1. monolayer PtS2 on NiTe2: ML-r2SCAN+rVV10 with HSE06 band edges (remark: this method failed a lab check) Schottky barrier height for electrons 0.68 eV
2. t-HfO2(001)/orthorhombic ZnAs(001): ML-r2SCAN+rVV10 (remark: this method failed a lab check) separation work 0.67 J m-2
3. Fe2OsC (P-3m1), (0001) surface: ML-r²SCAN work function 5.10 eV
4. Ba3Al3Cu4Se6O23 (R-3m): ML-r²SCAN CBM effective mass 16.9 m_e
5. In3GaP4 (P-43m), O on P's site: ML-HSE06 (remark: further charges may be stable) (+/0) thermodynamic transition level above the valence band edge 1.28 eV
6. Hf7GeMo16O64 (C2/m): ML-rev-vdW-DF2 predicted Eg 3.05 eV
7. bilayer PdTe3: ML-r2SCAN+rVV10 (remark: this method failed a lab check) interfacial work of separation 0.568 J m-2
8. Ca5(PO4)3F (P63/m), Ca migration by the interstitial mechanism, charge: 2, path: the easiest: ML-r2SCAN on a learned potential's paths migration energy 1.19 eV
9. TiV7 (I4/mmm): ML-LDA E_f 0.04 eV per atom
10. Li2Nb2SeS3 (P3m1), W on Nb's site, in the growth that favours it most: ML-r2SCAN+rVV10 with HSE06 band edges (remark: further charges may be stable) formation energy for EF in the middle of the band gap 0.55 eV
11. InW in contact with amorphous SiO2: ML-r²SCAN (remark: a learned potential made the glass) unrelaxed work of adhesion 0.07 J m-2
12. Ag2HfO3 (P212121), V(O)^0 center, μ_O at the O-rich limit: ML-r²SCAN E_f 3.40 eV
13. gadolinium oxide hydroxide (GdO(OH)) (P21/m), (100) surface plane, from the bulk band edges: ML-HSE06 valence band maximum below the vacuum level 5.93 eV
14. CsKTaS3 (C2/m): ML-r2SCAN+rVV10 effective mass of a hole (m*h) 3.6 m_e
15. Zr5Ga3C (P63/mcm): ML-r²SCAN room-temperature resistivity 142 μΩ·cm
16. Cu3Zn2O5 (P222): ML-r²SCAN optical permittivity ε_opt 6.27
17. Li3TaCdO5 (R-3), (10-14) surface, from the bulk band edges: ML-HSE06 valence band maximum below the vacuum level 6.80 eV
18. Co8GaSi7Sb16 (I-4), (123) surface plane: ML-r²SCAN surface energy γ 0.87 J m-2
19. glassy Si21.1Sc14.7O64.2: ML-r2SCAN with HSE06's shift (remark: a learned potential made the glass; this method failed a lab check) predicted Eg (Tauc) 6.06 eV
20. ZrGa2Re (Immm): ML-r²SCAN K0 164 GPa
21. SeO3S2H4 (P3221): ML-r2SCAN+U+rVV10 E_f -0.67 eV per atom
22. KCuNiF6 (Pnma): ML-r2SCAN+U effective mass of a hole (m*h) 8.7 m_e
23. lanthanum orthotantalate (LaTaO4) (P21/c), T = 300 K: ML-r²SCAN isotopically pure lattice thermal conductivity 2.49 W/(m K)
24. Ra7VO2(O2)7 (Cm), (010) surface: ML-r²SCAN valence band maximum below the vacuum level 3.48 eV
25. KTlYInSe4 (P2/m): ML-r2SCAN+rVV10 isotope-pure κph at room temperature, averaged over directions (BTE, r2SCAN) 1.05 W/(m K)
26. glassy In22.8La17.2O60: ML-r2SCAN+rVV10 (remark: a learned potential made the glass) formation energy -2.61 eV per atom
27. cubic InAs(110)/cubic ZrO2(110): ML-r2SCAN+rVV10 with HSE06 band edges barrier height for holes going from InAs to ZrO2 2.89 eV
28. VCoNi2 (Cmcm): ML-r²SCAN E_f -0.14 eV per atom
29. CsPa3AgNF20 (Cmcm): ML-r²SCAN effective mass of a hole (m*h) 21.9 m_e
30. ζ-Fe2N-structured V2C(110) covered by Ni(001): ML-r2SCAN+rVV10 (remark: this method failed a lab check) ideal work of separation (W_sep) 4.64 J m-2
31. amorphous Bi0.73Ta0.27O1.77: ML-r2SCAN+rVV10 (remark: a learned potential made the glass) formation energy -1.93 eV per atom
32. Cd in Co at 400 K: ML-r²SCAN free energy of solute segregation to grain boundaries -0.68 eV